Rough figures, taken from calculations and perturbed at random

crystal  space group  case  functional  result
4H-SiC  P63mc  C_i defect paired with an interstitial O atom at nearest-neighbour distance  approximate HSE06  +2/+1 thermodynamic level (from VBM) 1.51 eV
monoclinic HfO2  -  C_O-Ti_Hf complex  approximate HSE06  ε(+4/+2) referenced to the valence band edge 2.36 eV